Values estimated by a neural network for known or invented materials (not calculations)

Rh6InAl4Sn (space group Pmmm) was studied in ML-r2SCAN, where its shear modulus μ equals 85 GPa.
Within ML-HSE06, interstitial H in 1:2 ordered perovskite barium magnesium niobate (remark: further charges may be stable) is found to have a transition level ε(+1/0) measured from the VBM of 3.93 eV.
Within ML-r²SCAN with hybrid band edges, GaAs covered by Si0.5Sn0.5O1.71N0.19 (remark: a learned potential made the glass; this method failed a lab check) is found to have a conduction band offset (insulator relative to the semiconductor) of 0.52 eV.
Within ML-r²SCAN+rVV10, amorphous Ni44Si37Ba12Te7 oxide (remark: a learned potential made the glass) is found to have a density of 4.09 g/cm3.
Within ML-r²SCAN+rVV10 with HSE06 band edges, a hexagonal Ti2AlC(0001) contact to tetragonal Bi2O2Te(103) (remark: this method failed a lab check) is found to have an electron barrier height of -0.41 eV.
amorphous Mo78Y22 oxynitride with 41% N was studied in ML-r²SCAN with HSE06's shift (remark: a learned potential made the glass; this method failed a lab check), where its predicted Tauc gap equals 3.08 eV.
Within ML-r²SCAN+rVV10 on a learned potential's paths, Sn migration by the interstitial mechanism in Mg4SnSe6 (space group Cc) (charge: 1, path: the easiest) is found to have an E_mig of 0.65 eV.
GeTi4N5 (space group P6_3/mmc, No. 194) was studied in ML-r2SCAN, where its predicted band gap equals 0.00 eV.
Within ML-r²SCAN+rVV10 with HSE06 band edges, an In-on-P antisite defect in indium phosphide (InP) (space group F-43m, No. 216) (remark: further charges may be stable) is found to have a transition level ε(0/-1) measured from the VBM of 0.98 eV.
Within ML-r²SCAN+rVV10, a-Sr0.69W0.31O1.62 (remark: a learned potential made the glass) is found to have a per-atom formation energy of -2.93 eV/atom.
Within an ML model of a dielectric-dependent hybrid+SOC, LaYO3/Ba0.5Pb0.5SnO3 on KSbO3(001) (remark: this method failed a lab check) is found to have a conduction band discontinuity ΔEc (positive if higher in the second layer) of -3.52 eV.
Ag(110)/α-In2Se3 monolayer (tetrahedral In down) was studied in ML-r²SCAN+rVV10 with HSE06 band edges (remark: this method failed a lab check), where its electron barrier height equals 0.11 eV.
a film of orthorhombic Zn2SnO4(100) [spinel (110)] on orthorhombic NdRhO3(100) was studied in ML-r²SCAN+rVV10 (remark: this method failed a lab check), where its interfacial work of separation equals 2.34 J/m².
Within ML-HSE06, NaUBrCl4 (space group P-1, No. 2) is found to have a predicted band gap of 3.15 eV.
2L-TcTe2 was studied in ML-r²SCAN+rVV10 (remark: this method failed a lab check), where its work of adhesion equals 0.329 J/m².
Within ML-r²SCAN+rVV10 with HSE06 band edges, rhombohedral LaAlO3(0001) grown on mullite-type Bi2Al4O9(010) is found to have a valence band discontinuity ΔEv (positive if higher in the film) of -0.32 eV.